A fitted model's guesses (not calculations):

[ML-r²SCAN+rVV10] BaF2(111) (Fm-3m) on HfSiO4(100) (I41/amd) (remark: this method failed a lab check): ideal work of separation = 1.10 J/m^2
[ML-HSE06 with spin–orbit coupling] interface of InxGa1−xSb (x = 0.4375) with In0.3125Ga0.6875As0.25Sb0.75 on a (001) InAs substrate (remark: this method failed a lab check): CBO (In0.3125Ga0.6875As0.25Sb0.75 − In0.4375Ga0.5625Sb) = -0.25 eV
[ML-r2SCAN] BaCa2Ge4 in Immm: electron-phonon resistivity at 300 K = 50 μΩ·cm
[an ML model of the study of a defect (r²SCAN+rVV10, against HSE06's band edges)] CsDySeS in P63mc, interstitial H (remark: further charges may be stable): defect formation energy (DFE) with E_F at the center of the band gap, under defect-favoring growth conditions = 1.63 eV
[ML-r2SCAN] a-Zr0.52Ti0.48 (remark: a learned potential made the glass; the modulus is about 15% above a fully relaxed glass's): Young's modulus E = 69 GPa
[ML-r²SCAN+rVV10] Li2Se(110) (Fm-3m) on TiS3(10-1) (P21/m) (remark: this method failed a lab check): ideal work of separation = 0.38 J/m^2
[ML-r²SCAN with HSE06 band edges] AlLiS4Zn2 in I-42m, Sr dopant on a Li site (Sr_Li) (remark: further charges may be stable): (+1/0) thermodynamic transition level above the valence band edge = 3.91 eV
[ML-r²SCAN+rVV10] Mg3S24Sc8Sr3Y4 in R3m: hole effective mass = 1.42 mₑ